Approximate values from a learned model for real and hypothetical materials.

ML-r2SCAN+rVV10 with HSE06 band edges run on cubic ZrO2(111)/orthorhombic MgSiN2(010) stack finished: valence offset (film less substrate) = -1.06 eV
ML-r2SCAN+rVV10 run on amorphous hafnium zirconium aluminum oxide (Hf0.55Zr0.34Al0.11O1.945) (remark: a learned potential made the glass) finished: formation energy = -3.66 eV/atom
ML-r2SCAN with HSE06 band edges run on interface between Sc5Si3 and 6H-SiC(000-1) (remark: this method failed a lab check) finished: electron barrier = 0.94 eV
an ML model of a learned potential run on a-SiLaON (34 at.% Si, 2.6 at.% La, 47 at.% O and 16.5 at.% N) finished: density = 2.81 g/cm³